# Learned estimates of DFT results for possibly hypothetical materials (not first-principles results)

With ML-r2SCAN, we obtain for MoTeO₆ (space group P1̄) (remark: without LO-TO splitting) a highest optical phonon frequency at Γ of 956 1/cm.

With ML-HSE06+D3, we obtain for PdO2 (space group R-3m) (remark: without LO-TO splitting) a highest optical phonon frequency at Γ of 604 1/cm.

Calculations on NiAl₂Se₄ (space group P4₁22) with ML-r2SCAN (remark: without LO-TO splitting) yield a highest optical phonon frequency at Γ of 380 1/cm.

With ML-r2SCAN+U, we obtain for Ca₄NiO₆ (space group R3̄c) (remark: without LO-TO splitting) a highest optical phonon frequency at Γ of 590 1/cm.

Calculations on BeTa₄O₁₁ (space group Fmm2) with ML-r2SCAN (remark: without LO-TO splitting) yield a highest optical phonon frequency at Γ of 985 1/cm.

With ML-r2SCAN, we obtain for BaSrTa2As2Pt2O16 (space group P-1) (remark: without LO-TO splitting) a highest optical phonon frequency at Γ of 878 1/cm.

Calculations on AgTeSe₃ (space group C2/m) with ML-r2SCAN+rVV10 (remark: without LO-TO splitting) yield a highest optical phonon frequency at Γ of 232 1/cm.

Calculations on Ba₂SiTe₄ (space group P6₄22) with ML-r2SCAN+rVV10 (remark: without LO-TO splitting) yield a highest optical phonon frequency at Γ of 364 1/cm.